ML-DFT (r2SCAN) gives Y2BiAs in R-3m, no. 166 (remark: without LO-TO splitting) an ω_max(Γ) of 196 cm-1.

ML-r²SCAN+U gives K5FeO4 in Pbca, no. 61 (remark: without LO-TO splitting) an ω_max(Γ) of 617 cm-1.

ML-DFT (r2SCAN) predicts that V5Ge3B in P63/mcm, no. 193 (remark: without LO-TO splitting) has an ω_max(Γ) of 632 cm-1.

ML-DFT (r2SCAN) gives TlBiAs2S6 in P21, no. 4 (remark: without LO-TO splitting) an ω_max(Γ) of 407 cm-1.